Task: estimate the ML-r2SCAN meta-GGA result for CuIrMnNi₉ (P31m).
Answer: transverse sound speed 3.02 km/s

Q: What does ML-r2SCAN+U shifted to the HSE06 gap give for GeO₄Ti (Pm)?
A: The refractive index at 589 nm is 2.22.